Estimates, from a fitted model

ML-estimated index of refraction:
Na2Ca2Cr3O12: 1.87
CdCS3: 2.30
VBi2CCl14: 1.96
K6Se2IO8F: 1.58
Sm2W3O12: 1.96
Rb4BePd2Br12Cl2: 2.10
Ca3Sc2O5S (P4/mmm): 2.04
Ca3Mn0.97Ru1.03O7: 2.39
Sc3CrIrO6S3: 2.54
LaV0.45As0.55O3: 2.23
Be0.77Zn0.23Se: 2.40
KScSe2 (R-3m): 2.50
Rb2Cu2S3O12: 1.62
Ag3PdCl5: 2.16
Co2Te3S8: 3.43
Pb0.8Cd0.2F2 (Fm-3m): 1.75
NaEuF4: 1.46
KHgCl3: 1.73
Ca3Sc2H12O12: 1.65
KAl(SeO4)2: 1.63
Y2CuAsF13: 1.39
Cs2LiGeF6: 1.45
B5Na12NO12: 1.53
NiAl2Sn2O8: 1.91